Estimated by a model fitted to DFT

Formula, Functional, Remark, Result
Li (110)/LaInO3 (001) interface, surrogate r²SCAN+rVV10, this method failed a lab check: a work of adhesion's change between two substrates, work of separation (WoS) 2.81 J m-2
TiSe (10-10)/TiB (101), surrogate r²SCAN+rVV10, -, work of interfacial separation 2.41 J m-2